Surrogate-model predictions

1. HgIn(01-12) [R-3m]/YSi2(101) [I4_1/amd]: ML-estimated r2SCAN+rVV10 W_sep 1.47 J/m^2
2. P63/mmc Ho(0001) on Fm-3m Rh(110): ML-estimated r2SCAN+rVV10 W_sep 5.12 J/m^2
3. CuPd(110) in contact with MoN-terminated MoN(11−20): ML-estimated r2SCAN+rVV10 (remark: this method has passed no lab check, and failed one on pairs that react) W_sep 3.24 J/m^2
4. CrB(111) [Cmcm]/TaGe2(10-10) [P6_222]: ML-estimated r2SCAN+rVV10 W_sep 3.67 J/m^2
5. Sb(0001) in contact with HfC(001): ML-estimated r2SCAN+rVV10 (remark: this method has passed no lab check, and failed one on pairs that react) W_sep 0.79 J/m^2
6. CoO(100) [Fm-3m]/GaSb(110) [F-43m]: ML-estimated r2SCAN+rVV10 W_sep 0.58 J/m^2
7. Fe3O4(110) [Fd-3m]/MgAg(110) [Pm-3m]: ML-estimated r2SCAN+rVV10 W_sep 1.72 J/m^2
8. TiSb2(101) [I4/mcm]/NdZn(100) [Pm-3m]: ML-estimated r2SCAN+rVV10 W_sep 2.33 J/m^2
9. ZrTe(11-20) [P-6m2]/LaSn3(100) [Pm-3m]: ML-estimated r2SCAN+rVV10 W_sep 1.22 J/m^2
10. KMgF3(100) [Pm-3m]/CaP(10-10) [P-62m]: ML-estimated r2SCAN+rVV10 W_sep 0.87 J/m^2
11. Ti(0001) [P6_3/mmc]/ZrGe2(010) [Cmcm]: ML-estimated r2SCAN+rVV10 W_sep 4.5 J/m^2
12. RuAl(100) [Pm-3m]/TiW(110) [Fd-3m] [bcc (110)]: ML-estimated r2SCAN+rVV10 W_sep 6.07 J/m^2
13. FeNi3(111) [Pm-3m]/Ca2PI(0001) [R-3m]: ML-estimated r2SCAN+rVV10 (remark: this method failed a lab check: work of separation) W_sep 0.49 J/m^2
14. RuSb2(010) [Pnnm]/ThOTe(001) [P4/nmm]: ML-estimated r2SCAN+rVV10 W_sep 0.35 J/m^2
15. PdGa(100) [P2_13]/Mo2N(001) [I4_1/amd]: ML-estimated r2SCAN+rVV10 W_sep 2.51 J/m^2
16. Zr(0001) in contact with Mo2N(001): ML-estimated r2SCAN+rVV10 (remark: this method has passed no lab check, and failed one on pairs that react) W_sep 4.3 J/m^2